Estimates for ideal, clean interfaces

Task: estimate the ML-r²SCAN+rVV10 result for bct indium(001) deposited on β-ThCl4(001) (remark: this method failed a lab check: work of separation).
Answer: interface separation energy 0.27 J/m^2

Task: estimate the ML-r²SCAN+rVV10 result for hexagonal Ta2GaC(0001) deposited on cubic hafnium nitride (100).
Answer: interface separation energy 3.05 J/m^2

Task: estimate the ML-r²SCAN+rVV10 result for R-3c LaCuO3(01-12) on P-3m1 Mg3Sb2(0001) (remark: this method failed a lab check: work of separation).
Answer: interface separation energy 3.81 J/m^2

Task: estimate the ML-r²SCAN+rVV10 result for face-centered cubic gold(111) deposited on rhombohedral indium fluoride (10-14) (remark: this method failed a lab check: work of separation).
Answer: interface separation energy 0.66 J/m^2

Task: estimate the ML-r²SCAN+rVV10 result for hexagonal hafnium(0001) deposited on tetragonal CsAgO(110) (remark: this method failed a lab check: work of separation).
Answer: interface separation energy 2.48 J/m^2

Q: What does ML-r²SCAN+rVV10 give for cubic iridium(111) deposited on rhombohedral yttrium oxyfluoride (0001) (remark: this method failed a lab check: work of separation)?
A: The interface separation energy is 0.5 J/m^2.

Q: What does ML-r²SCAN+rVV10 give for Pm-3m ScF3(110) on Fm-3m LiI(100)?
A: The interface separation energy is 0.51 J/m^2.

Task: estimate the ML-r²SCAN+rVV10 result for Fm-3m YSe(100) on Fm-3m LiF(100) (remark: this method failed a lab check: work of separation).
Answer: interface separation energy 0.45 J/m^2